Estimates for ideal, clean interfaces

* Cmcm SrSn(010) on Cmc21 Si2N2O(100): ML-predicted r2SCAN+rVV10 (remark: this method failed a lab check: work of separation) work of separation per unit area 2.1 J m⁻²
* film of monoclinic PrCuS2(001) on monoclinic GdNbO4(110): ML-predicted r2SCAN+rVV10 work of separation per unit area 0.9 J m⁻²
* film of orthorhombic ScGe2(010) on cubic GaAs(110): ML-predicted r2SCAN+rVV10 (remark: this method failed a lab check: work of separation) work of separation per unit area 1.5 J m⁻²
* film of hexagonal Ru(10-10) on orthorhombic TaB(111): ML-predicted r2SCAN+rVV10 work of separation per unit area 5.5 J m⁻²
* film of hexagonal CuS(0001) on orthorhombic SrIn2O4(001): ML-predicted r2SCAN+rVV10 (remark: this method failed a lab check: work of separation) work of separation per unit area 1 J m⁻²
* film of hexagonal Pd2Si(10-10) on cubic YH2(110): ML-predicted r2SCAN+rVV10 work of separation per unit area 2.1 J m⁻²
* film of hexagonal Co(0001) on orthorhombic GeS(100): ML-predicted r2SCAN+rVV10 (remark: this method failed a lab check: work of separation) work of separation per unit area 1.5 J m⁻²
* film of cubic YP(100) on cubic HfIr3(100): ML-predicted r2SCAN+rVV10 work of separation per unit area 4.5 J m⁻²
* film of rhombohedral Ni3Se2(10-11) on hexagonal PdTe(10-10): ML-predicted r2SCAN+rVV10 work of separation per unit area 0.8 J m⁻²
* film of cubic Ca(111) on tetragonal BiOCl(001): ML-predicted r2SCAN+rVV10 (remark: this method failed a lab check: work of separation) work of separation per unit area 0.8 J m⁻²
* film of rhombohedral Sr2NBr(0001) on trigonal CaMg2As2(10-11): ML-predicted r2SCAN+rVV10 work of separation per unit area 0.3 J m⁻²
* film of tetragonal NbRu(110) on orthorhombic Cu2HgSiS4(110): ML-predicted r2SCAN+rVV10 (remark: this method failed a lab check: work of separation) work of separation per unit area 2.1 J m⁻²